Rough figures, taken from calculations and perturbed at random

Compound  Space group  System  Functional  Remark  Result
alpha-Al2O3  -  complex of substitutional Ca on the Al sublattice and Ge in place of one Al atom  approximate HSE06  some electrons of Ca_Al–Ge_Al(-4) may be the host's own; some electrons of Ge_Al(-3) may be the host's own  binding energy (positive if they attract) (Fermi level at the conduction band's bottom) -0.74 eV
cubic diamond (C)  -  nearest-neighbour configuration of C at an interstitial site and P at a site normally held by C  approximate HSE06  the host may rearrange around P_C–C_i(-1)  binding energy evaluated at mid-gap 1.6 eV
wurtzite GaN  -  O on N's site next to Sc on Ga's site  approximate HSE06  -  binding energy for E_F pinned at mid-gap 0.31 eV
Si-I  -  Te-on-Si substitution immediately neighbouring the B_Si substitutional defect  approximate HSE06  -  binding energy (positive if they attract) (B_Si(-1) + Te_Si(+1) → B_Si–Te_Si(0)) 0.63 eV
ferroelectric orthorhombic HfO2  -  Al on Hf's site next to Ta on Hf's site  approximate HSE06  some electrons of Al_Hf–Ta_Hf(-5) may be the host's own; Al_Hf–Ta_Hf(-5) may not be converged; some electrons of Ta_Hf(-4) may be the host's own  association energy for Al_Hf(-1) + Ta_Hf(-4) → Al_Hf–Ta_Hf(-5) -0.24 eV
rhombohedral perovskite LaAlO3  -  Ca-on-La substitution immediately neighbouring substitutional Mg on the Al site  approximate HSE06  -  energy released by the reaction Ca_La(-1) + Mg_Al(-1) → Ca_La–Mg_Al(-2) -0.05 eV
beta-Ga2O3  -  In on Ga's site next to In on Ga's site  approximate HSE06  -  binding energy (Fermi level at the host's own trapped hole's level) 0.55 eV
4H-SiC  -  complex of Ge on the Si site and S replacing a C atom  approximate HSE06  -  binding energy (positive if they attract) (Ge_Si(0) + S_C(0) → Ge_Si–S_C(0)) 0.18 eV
alpha-quartz SiO2  P3221  F on O's site next to S on O's site  approximate HSE06  the host may rearrange around F_O–S_O(+2); S_O(+2) may not be converged; the host may rearrange around S_O(+2)  binding energy when E_F lies at the valence band's top -1.22 eV
w-AlN  -  Zn_Al substitution paired with substitutional Zr on the Al sublattice  approximate HSE06  -  binding energy with pair and constituents neutral 4.52 eV
h-BN  -  N_B-O_N pair  approximate HSE06  N_B(+2) may not be converged  binding energy evaluated at the valence band's top -1.35 eV
α-SnO  -  complex of fluorine in place of one oxygen atom and gallium substituting for tin  approximate HSE06  -  E_B (neutral) 0.76 eV
wurtzite ZnO  -  Li replacing a Zn atom paired with Sn at a Zn site  approximate HSE06  Li_Zn probably holds its hole too weakly here  complex binding energy with E_F at mid-gap 1.29 eV